compound & symmetry & system & theory & remark & donor level (+/0) above E$_{v}$ [eV] \\
\hline
CuFe$_{2}$InS$_{4}$ & I$\bar{4}$2m, no. 121 & tin replacing indium & ML-r2SCAN with HSE06 band edges & further charges may be stable & 1.2 \\
ordered Zr$_{0.875}$Ti$_{0.125}$O$_{2}$ & P1, no. 1 & missing titanium atom & ML-r2SCAN with HSE06 band edges & further charges may be stable & 1.2 \\
Ag$_{4}$P$_{2}$S$_{7}$ & C2/c, no. 15 & arsenic replacing sulfur & ML-r2SCAN with HSE06 band edges & further charges may be stable & 0.3 \\
lanthanum oxyfluoride (LaOF) & P6$_{3}$/mmc, no. 194 & chlorine replacing oxygen & ML-HSE & further charges may be stable & 5.3 \\
LiCdAsO4 & Cmcm & F on O's site & ML-HSE & further charges may be stable & 3.3 \\
ordered CaHf$_{0.5}$Ti$_{0.5}$SiO$_{5}$ & P$\bar{1}$, no. 2 & tantalum replacing titanium & ML-r2SCAN with HSE06 band edges & further charges may be stable & 4.0 \\
bismuth sulfide (Bi$_{2}$S$_{3}$) & Pnma, no. 62 & chlorine replacing sulfur & ML-r2SCAN+rVV10 with HSE06 band edges & further charges may be stable & 2.0 \\
SrGa2Ge2O8 & P21/c & Dy on Ge's site & ML-HSE & further charges may be stable; 4f levels left out & 1.1 \\
Ca$_{3}$VN$_{3}$ & Cmcm, no. 63 & silicon replacing nitrogen & ML-HSE & further charges may be stable & 0.3 \\
Na$_{2}$ZnH$_{4}$ & Pnma, no. 62 & aluminum replacing zinc & ML-HSE & further charges may be stable & 4.1 \\
Sr$_{2}$BeS$_{3}$ & Pnma, no. 62 & missing sulfur atom & ML-DD-RSH-CAM & further charges may be stable & 3.1 \\
Ba$_{4}$In$_{2}$Te$_{2}$Se$_{5}$ & P4/mbm, no. 127 & tin replacing indium & ML-r2SCAN+rVV10 with HSE06 band edges & further charges may be stable & 1.5 \\
CaZn$_{2}$Sb$_{2}$ & P$\bar{3}$m1, no. 164 & native zinc interstitial & ML-HSE & further charges may be stable & 0.2 \\
BaZn$_{2}$Si$_{2}$O$_{7}$ & Cmcm, no. 63 & aluminum replacing silicon & ML-HSE & further charges may be stable & 0.3 \\
K2LiNpS4 & P2/m & interstitial Li & ML-HSE & further charges may be stable & 1.7 \\
KSmSe$_{2}$ & R$\bar{3}$m, no. 166 & native potassium interstitial & ML-r2SCAN+rVV10 with HSE06 band edges & further charges may be stable; 4f levels left out & 2.6 \\
zinc metaarsenite (ZnAs$_{2}$O$_{4}$) & P2$_{1}$/c, no. 14 & carbon replacing arsenic & ML-r2SCAN+rVV10 with HSE06 band edges & further charges may be stable & 1.6 \\
SrLa2Al2O7 & I4/mmm & Mg on La's site & ML-HSE & further charges may be stable & 0.3 \\
CaZn$_{3}$Se$_{4}$ & P$\bar{4}$3m, no. 215 & aluminum replacing zinc & ML-DD-RSH-CAM & further charges may be stable & 3.1 \\
ScAl3C3 & P63/mmc & Zr on Sc's site & ML-r2SCAN with HSE06 band edges & further charges may be stable & 0.7 \\
Ba2TiOF6 & Cc & interstitial Mn & ML-HSE & further charges may be stable & 4.7 \\
NbSbO$_{4}$ & Pbcn, no. 60 & native oxygen interstitial & ML-r2SCAN with HSE06 band edges & further charges may be stable & 0.9 \\
ordered Mg$_{0.2}$Cd$_{0.8}$Te & R3m, no. 160 & nickel replacing magnesium & ML-r2SCAN+rVV10 with HSE06 band edges & further charges may be stable & 0.1 \\
Bi$_{4}$O$_{7}$ & P$\bar{1}$, no. 2 & chlorine replacing oxygen & ML-r2SCAN with HSE06 band edges & further charges may be stable & 1.8 \\
cesium calcium hydride (CsCaH$_{3}$) & Pm$\bar{3}$m, no. 221 & yttrium replacing calcium & ML-r2SCAN with HSE06 band edges & further charges may be stable & 3.8 \\
rock-salt magnesium oxide & - & fluorine replacing oxygen & ML-HSE & further charges may be stable & 6.4 \\
magnesium orthogermanate (Mg$_{2}$GeO$_{4}$) & Imma, no. 74 & missing oxygen atom & ML-DD-RSH-CAM & further charges may be stable & 4.9 \\
trirutile zinc tantalate & - & aluminum replacing zinc & ML-r2SCAN with HSE06 band edges & further charges may be stable & 3.9 \\
BaAgTeF & P4/nmm, no. 129 & nitrogen replacing tellurium & ML-HSE & further charges may be stable & 0.2 \\
SrIn2Se4 & Fddd & Sn on In's site & ML-DD-RSH-CAM & further charges may be stable & 2.3 \\
Zn$_{3}$WO$_{6}$ & R$\bar{3}$, no. 148 & native oxygen interstitial & ML-HSE & further charges may be stable & 1.2 \\